Surrogate-model predictions

tetragonal W2B (101)/orthorhombic Co2Si (101) interface by surrogate r²SCAN+rVV10 => work of separation 5.68 J/m²
cubic ThSe (100)/rhombohedral KSmS2 (0001) interface by surrogate r²SCAN+rVV10 (remark: this method failed a lab check: work of separation) => work of separation 0.16 J/m²